Estimates, from a fitted model

# ML-estimated bandgap [eV]
Li₂ZrTeSe₆ 1.40
Ag₃Pb₃SeI₃Br₄ 2.01
Cs₆Ni₉Ge₂Bi₄O₂₂ 2.24
orthorhombic AlFe₂BiO₆ (No. 62) 2.17
Rb₃LiTb₃InSe₈ 2.49
CaCdSe2 2.63
Sr₂MnGe₂Se₆O 2.41
Zr₂TlBiSe₄.₂S₁.₈ 0.82
orthorhombic NaNi₀.₅₂Sn₁.₄₈O₄ (No. 62) 2.98
Na₂HfSO₆ 5.60
Ge₀.₈₈Sn₀.₁₂O₂ 4.38
orthorhombic Ca₀.₄₂Mg₀.₅₈GeN₂ (No. 33) 3.80
CuGaS₁.₇₃Se₀.₂₇ 2.26
Cr₀.₆₅ZnS₀.₃₅O₄ 2.48
Nd₂S₂O 2.89
NbGaPH₇O₃ 4.04
BeSnP2 1.63
NaAgSe 1.17
Tl₂Sn(SbS₃)₂ 1.55
orthorhombic NbBa₂CuSe₄ (No. 70) 1.37
cubic Ba₂CdMoS₆ (No. 225) 1.30
Sr₀.₄Fe₀.₆S 0.35
Ba₂YGaTe₄.₂₅Se₀.₇₅ 1.20
FeCoMo3O8 1.08
K₃CuF₅ 3.73
Ir₁₁Si₁₉ 1.05
LaSc₀.₄Tl₀.₆O₃ 3.14
NdV₂BrO₉ 2.77
Cu₀.₁Na₀.₉SnBiS₄ 1.29
lithium thulium oxide 6.18
AgAl₀.₅Ga₀.₅Te₂ 1.69
In₀.₄Al₀.₈As₀.₂P₀.₆ 1.40